Estimates from a network trained on simulations for real and hypothetical materials:

ML-r²SCAN+rVV10 run on Po6TeSe2O21 (Pna21), at 300 K finished: percentage contribution of four-phonon processes to the scattering of heat-carrying phonons = 14.9